# ML estimates for known or invented materials (not simulated directly)

[ML-r2SCAN meta-GGA] ZrRuGe2 in P4/nmm: ratio of absorption cross-section to particle volume for a small sphere suspended in water at wavelengths of 700 to 1350 nm = 4.4 μm²/μm³
[ML-r2SCAN+rVV10] MgSiO2(CO3) in P1: total magnetic moment per atom = 0.00 Bohr magnetons per atom
[ML-r2SCAN meta-GGA] orthorhombic K₂AsO₃F in No. 62: ωLO,max = 973 1/cm
[ML-r2SCAN meta-GGA] monoclinic Sr₃P₃N₇ in No. 13: sum of IR intensities = 15192 km/mol
[ML-r2SCAN meta-GGA] orthorhombic GaIr₂NiZr₃Ge₂ in No. 38: stiffness matrix element C12 = 142 GPa
[ML-r2SCAN meta-GGA] ZrNiZn in P63/mmc: absorptive part of the interband relative permittivity at 0.5 eV = 61
[ML-r2SCAN meta-GGA] tetragonal MnMo₃Hf₄ in No. 123: ratio of bulk to shear moduli (K/G) = 3.1
[ML-r2SCAN + SOC] Tl4La3YO8 in R-3m: conduction-band spin splitting = 0 meV
[ML-r2SCAN meta-GGA] orthorhombic AgPd₅As₂ in No. 71: plasmonic figure of merit −ε′/ε″ at 633 nm = 0.4
[ML-r2SCAN and r2SCAN+rVV10] hexagonal Rb₃P in No. 194: electronic polarizability αe = 25 Å³ per formula unit
[ML-r2SCAN meta-GGA] monoclinic BaP₂N₄ in No. 9: stiffness matrix element C13 = 55 GPa
[ML-r2SCAN meta-GGA] tetragonal ordered Sn₂.₂₅Ge₀.₇₅SO₂ in No. 141: hole effective mass in the ab plane = 1.5 m_0
[ML-r2SCAN meta-GGA] K3Ta4C8 in P-4: volumetric mass density = 6.0 g cm⁻³
[ML-r2SCAN meta-GGA] orthorhombic Al₃La₃Br₂ in No. 63: reflectance at 650 nm = 44 %
[ML-r2SCAN meta-GGA] rhombohedral ordered TaCo₂Ge₀.₅Si₀.₅ in No. 166: volume scaling exponent of the magnetic moment = 1.0
[ML-r2SCAN meta-GGA] Zr3Ti4Ni2SnPt in F-43m: cohesive energy including spin-orbit coupling = 5.3 eV per atom
[ML-r2SCAN+rVV10] monoclinic Al₂Eu₃Sb₄ in No. 15: Debye temperature = 214 K
[ML-r2SCAN meta-GGA] Hf2GaGe3 in Amm2: absorptive part of the interband relative permittivity at 1 eV = 29
[ML-r2SCAN meta-GGA] tetragonal Cr₃Pd₁₂W in No. 123: reflectance at 450 nm = 60 %
[ML-r2SCAN meta-GGA] monoclinic Ag₂TaCsH₆F₆ in No. 5: band gap Eg neglecting spin-orbit coupling (r2SCAN) = 2.6 eV
[ML-r2SCAN+rVV10] cubic AuZn (110)/D88 Ti₅Si₃ (10-10), coincidence cell 2: shortest nearest-neighbor distance across the interface = 2.5 angstrom
[ML-r2SCAN+U] triclinic V₂MgTe₂O₁₀ in No. 2, temperature: 300 K: κph ∥ c = 4 W/m-K
[ML-r2SCAN meta-GGA] Ba2Cu4GaSn3 in I-42m: lowest of the three principal unscreened plasma energies = 4.0 eV
[ML-r2SCAN+rVV10 with HSE06 band edges] monoclinic LaSe₃ in No. 11, P dopant on a Se site (P_Se), at the defect's most favorable μ limit (remark: further charges may be stable): formation energy at the VBM for charge state 0 = 1.7 eV
[ML-r2SCAN meta-GGA] Y8GeMg2 in C2/m: Ranganathan–Ostoja-Starzewski anisotropy index = 1.8
[ML-r2SCAN meta-GGA] Hf2IrAl in P4/mmm: predicted band gap with SOC = 0.0 eV
[ML-r2SCAN+rVV10] Ge8H7AlN3OS2 in P-1: stiffness matrix element C66 = 14 GPa
[ML-HSE06 + SOC] HgₓCd₁₋ₓTe (x = 0.6875)/CdₓMg₁₋ₓTe (x = 0.3125) heterojunction, coherently strained to (110)-oriented CdTe: predicted band gap Eg of Cd₀.₃₁₂₅Mg₀.₆₈₇₅Te = 2.3 eV
[ML-HSE06 hybrid DFT] Na4Li2MgTa2Cl16 in Pnc2: birefringence Δn = 0.03
[ML-r2SCAN and r2SCAN+rVV10] monoclinic FrSb in No. 14: birefringence Δn = 0.57
[ML-r2SCAN meta-GGA] trigonal AuPtIr₂In₆La₁₀ in No. 156: reflectance at 633 nm = 55 %
[ML-r2SCAN meta-GGA] monoclinic Ag₃P₁₁ in No. 8: predicted volume deformation potential of the minimum direct band gap = 1.5 eV